Machine-learning estimates, not calculations

We ran ML-estimated HSE06 on the S_O-Ti_Hf complex in HfO2 (Pca21) (remark: shallow levels aren't counted) and found that its -1/-2 charge-state transition energy above the VBM is 5.18 eV.

When the N interstitial in the first coordination shell of an extra Li atom between lattice sites in c-In2O3 is calculated with estimated HSE06 (remark: shallow levels aren't counted), the transition level for +3/+2 relative to the VBM is 0.9 eV.

We ran estimated HSE06 on a pair made of vanadium on the silicon site and magnesium on the germanium site in zinc-blende SiGe (an ordered alloy) and found that its Eb for EF = Ev + Eg/2 (isolated defects minus complex) is 0.76 eV.

When vacancy-assisted La on Si sites (with V_Si) carrying total charge +1 in SiC (4H) is calculated with ML-estimated r2SCAN, the rate-limiting migration barrier is 6.01 eV.

When F on O's site next to interstitial K in beta-Ga2O3 (C2/m) is calculated with surrogate HSE06, the neutral complex dissociation energy is -0.36 eV.

We ran ML-HSE06 on a Mg atom occupying a Si site paired with a Cu_i interstitial in α-quartz SiO2 (P3221) (remark: shallow levels aren't counted) and found that its depth of the +2/+1 level below the CBM is 7.41 eV.

When As_Co bound to a nearest-neighbour Co vacancy in Co (hcp) is calculated with estimated r2SCAN, the kinetic barrier to long-range diffusion is 0.79 eV.

When W on the Zr sublattice paired with Ca at a site normally held by Zr at nearest-neighbour distance in monoclinic ZrO2 is calculated with ML-HSE06, the binding energy (positive if they attract) (Ca_Zr(0) + W_Zr(+2) + h⁺ → Ca_Zr–W_Zr(+3)) is 0.37 eV.

We ran ML-HSE06 on substitutional Hf on the Al site directly beside Zn on the Al sublattice in rhombohedral LaAlO3 and found that its binding energy (positive if they attract) (Hf_Al(+1) + Zn_Al(0) → Hf_Al–Zn_Al(+1)) is 0.16 eV.

We ran ML-predicted HSE06 on Be on Zn's site next to Si on Te's site in ZnTe (F-43m) and found that its Fermi-level-dependent binding energy at the conduction band's bottom is 0.01 eV.

We ran ML-predicted HSE06 on C at an interstitial site as a nearest neighbour of O at an interstitial site in zinc-blende ZnSe and found that its binding energy of the pair in charge state 0 is 0.86 eV.

When boron substituting for zirconium next to nitrogen on the oxygen site in zircon, ZrSiO4 is calculated with ML-HSE06, the binding energy of the 0 complex is 1.81 eV.

We ran estimated HSE06 on the Li_i defect directly beside interstitial Fe in C (Fd-3m) (remark: shallow levels aren't counted) and found that its +1/0 thermodynamic level (from VBM) is 3.39 eV.

When a nearest-neighbor pair of K replacing a Si atom and a Ge_Si substitution in β-Si3N4 is calculated with ML-HSE06, the binding energy (positive if they attract) (between neutral defects) is 0.31 eV.

We ran ML-r2SCAN on migration of interstitial Au in BAs (F-43m) (zinc-blende, charge +1) and found that its long-range migration barrier is 1.24 eV.

We ran ML-estimated HSE06 on an interstitial Cu atom as a nearest neighbour of C occupying one B site in cubic BN and found that its stabilization energy of the pair in C_B(+1) + Cu_i(0) → C_B–Cu_i(+1) is 1.14 eV.